Estimates, from a fitted model

Columns: ML-estimated formation enthalpy [eV/atom]; ML-estimated bulk modulus B [gigapascals]; ML-estimated thermal conductivity k [W/(cm K)]
Sr5Co5ClO13: -2.13, 105, 0.0215
AuI3: -0.06, 13.0, 0.0071
Ba2GdPO6: -3.35, 123, 0.0250
P21/c RuCu4O4: -0.76, 124, 0.0270
LiN<sub>3</sub>O<sub>8</sub>: -0.54, 18.7, 0.0207
Os<sub>0.88</sub>Ru<sub>0.12</sub>: -0.04, 397, 0.93
HFe<sub>2</sub>O<sub>4</sub>: -1.48, 127, 0.058
CrO: -1.94, 150, 0.152
Sr<sub>6</sub>Mg<sub>7</sub>H<sub>26</sub>: -0.44, 44.4, 0.0412
Na2EuSeO4: -2.16, 57, 0.0298
ScBr<sub>3</sub> (R-3, No. 148): -1.99, 15.3, 0.0167
Pb<sub>3</sub>Sn<sub>2</sub>O<sub>7</sub> (I4/mmm, No. 139): -1.55, 113, 0.0253
PbI<sub>4</sub> (P6<sub>3</sub>/mmc, No. 194): -0.32, 10.9, 0.00490
Mo<sub>2</sub>Na<sub>6</sub>O<sub>12</sub>Zn<sub>3</sub>: -1.99, 61, 0.0178
Ba2TmPO6: -3.40, 144, 0.0292
Sr<sub>9</sub>ScP<sub>7</sub>: -1.29, 46.9, 0.0136
Bi<sub>2</sub>Te<sub>1.8199</sub>S<sub>1.0073</sub>O<sub>0.1119</sub>Br<sub>0.02</sub>: -0.26, 38.5, 0.0063
IrF<sub>5</sub>: -1.49, 16.2, 0.0206
Sr(HO)<sub>2</sub>: -2.01, 31.8, 0.081
Cr<sub>2</sub>HAsO<sub>5</sub>: -1.85, 103, 0.0342
Sr2Ag: -0.18, 21.1, 0.214
Co<sub>3</sub>O: -0.46, 174, 0.136
Bi2Se2O9: -1.02, 67, 0.0151
Ho<sub>2</sub>MoO<sub>12</sub>Se<sub>3</sub>: -2.04, 66, 0.0133